Estimates for ideal, clean interfaces

We ran ML-predicted r²SCAN+rVV10 on cubic YIr2(111) on a tetragonal MnO2(101) substrate (remark: this method failed a lab check: work of separation) and found that its work of interfacial separation is 3.7 J/m2. We ran ML-predicted r²SCAN+rVV10 on face-centered cubic Al(110) on a cubic HfB12(110) substrate and found that its work of interfacial separation is 2.9 J/m2.